Machine-learning estimates, not calculations

Calculations on a nearest-neighbor Hf_Ga–N_As pair in ZB gallium arsenide with ML-estimated HSE06 yield a pairing energy (neutral pair from neutral constituents, positive if bound) of 0.42 eV. With surrogate HSE06, we obtain for a nearest-neighbor B_C–Liᵢ pair in 4H-silicon carbide a pairing energy (Fermi level at the valence band maximum, positive if bound) of 0.53 eV. With ML-predicted HSE06, we obtain for a nearest-neighbor In_La–Si_La pair in rhombohedral LAO (R3̄c) a pairing energy (In_La (q = 0) + Si_La (q = -1) -> (In_La-Si_La) (q = -1), positive if bound) of 0.23 eV. With ML-predicted HSE06, we obtain for Si on O's site next to interstitial O in monoclinic HfO2 (P21/c) a pairing energy (Si_O (q = +2) + Oᵢ (q = -2) -> (Si_O-Oᵢ) (q = 0), positive if bound) of 3.53 eV. Calculations on a complex of a substitutional Sn impurity at the Al site and a vanadium interstitial in wurtzite aluminum nitride with ML-HSE06 yield a pairing energy (Sn_Al (q = +1) + vanadiumᵢ (q = +3) -> (Sn_Al-vanadiumᵢ) (q = +4), positive if bound) of -1.57 eV. With surrogate HSE06, we obtain for a nearest-neighbor Mg_B–Sb_B pair in hexagonal boron nitride a pairing energy (Mg_B (q = -1) + Sb_B (q = +1) -> (Mg_B-Sb_B) (q = 0), positive if bound) of 1.56 eV. Calculations on a nearest-neighbor Fᵢ–Liᵢ pair in alpha-quartz silica (P3₂21) with estimated HSE06 yield a pairing energy (neutral pair from neutral constituents, positive if bound) of 6.88 eV. Calculations on a nearest-neighbor Ga_In–Mnᵢ pair in c-indium(III) oxide with estimated HSE06 yield a pairing energy (neutral pair from neutral constituents, positive if bound) of 0.35 eV.